| Formula | Functional | Remark | Electron barrier [eV] |
|---|---|---|---|
| sodium(110) (Im-3m) on aluminum nitride (10-10) (P6_3mc) | ML-r2SCAN+rVV10 with HSE06 band edges | this method failed a lab check | 2.5 |
| platinum(111) (Fm-3m) on copper tantalum telluride (100) (P-43m) | ML-r2SCAN+rVV10 with HSE06 band edges | this method failed a lab check | 0.8 |
| rhenium(0001) (P6_3/mmc) on yttrium orthoaluminate (001) (Pnma) | ML-r2SCAN+rVV10 with HSE06 band edges | this method failed a lab check | 3.3 |
| indium monotelluride (110) (Fm-3m) on strontium sulfide (100) (Fm-3m), coincidence cell 2 | ML-r2SCAN+rVV10 with HSE06 band edges | this method failed a lab check | 1.7 |
| tantalum(111) (Im-3m) on strontium titanate (100) (Pm-3m) | ML-r2SCAN+rVV10 with HSE06 band edges | this method failed a lab check | 0.2 |
| nickel monoaluminide (110) (Pm-3m) on silver thioarsenate (010) (Pmn2_1) | ML-r2SCAN+rVV10 with HSE06 band edges | this method failed a lab check | 0.6 |
| trinickel phosphide (110) (I-4) on Ca2AsI(10-14) (R-3m) | ML-r2SCAN+rVV10 with HSE06 band edges | this method failed a lab check | 1.1 |
| Im-3m V(110) on P42/mnm SnO2(100) | ML-r2SCAN+rVV10 with HSE06 band edges | this method failed a lab check | -0.6 |
| LaRh(010) (Cmcm) on zinc metastannate (11-20) (R3c) | ML-r2SCAN+rVV10 with HSE06 band edges | this method failed a lab check | -0.3 |
| P6/mmm LaCu2(10-11) on I-42d CaGeN2(110) | ML-r2SCAN+rVV10 with HSE06 band edges | this method failed a lab check | 2.0 |
| Ti2AlN(0001) (P6_3/mmc) on iron diarsenide (101) (Pnnm) | ML-r2SCAN+rVV10 with HSE06 band edges | this method failed a lab check | 0.7 |
| NbGa3(001) (I4/mmm) on tantalum(V) nitride (001) (Cmcm) | ML-r2SCAN+rVV10 with HSE06 band edges | this method failed a lab check | 0.2 |
| Cmcm CrB(010) on P-4m2 AlGaAs2(112) [zincblende (110)] | ML-r2SCAN+rVV10 with HSE06 band edges | this method failed a lab check | 0.9 |
| P63/mmc Be(0001) on F-43m InP(110) | ML-r2SCAN+rVV10 with HSE06 band edges | this method failed a lab check | 0.0 |
| Mo3B2(100) (P4/mbm) on barium oxide (100) (Fm-3m) | ML-r2SCAN+rVV10 with HSE06 band edges | this method failed a lab check | 0.3 |
| Ti5Si4(001) (P4_12_12) on silver thioarsenate (110) (Pmn2_1) | ML-r2SCAN+rVV10 with HSE06 band edges | this method failed a lab check | 0.7 |